Machine-learning estimates, not calculations

Calculations on Li on Ga's site next to interstitial Cu in β-Ga2O3 (space group C2/m) with surrogate HSE06 hybrid DFT yield a binding energy (positive if they attract) (between neutral defects) of 5.99 eV.

With ML-estimated HSE06 hybrid DFT, we obtain for the complex formed by a substitutional Cd impurity at the Hf site and a substitutional W impurity at the Hf site (CdHf–WHf) in o-HfO2 (space group Pca21, orthorhombic) a binding energy (positive if they attract) (Cd_Hf(-2) + W_Hf(+1) → Cd_Hf–W_Hf(-1)) of 0.58 eV.

With ML-predicted HSE06 hybrid DFT, we obtain for Li on Ga's site next to interstitial Li in zinc-blende GaAs (space group F-43m) a binding energy (positive if they attract) (Li_Ga(-2) + Li_i(+1) → Li_Ga–Li_i(-1)) of 0.97 eV.

With ML-estimated HSE06 hybrid DFT, we obtain for the complex formed by a substitutional C impurity at the O site and an O vacancy (CO–VO) in hexagonal La2O3 (space group P-3m1, trigonal) a binding energy (positive if they attract) (C_O(+2) + v_O(+2) → C_O–v_O(+4)) of 0 eV.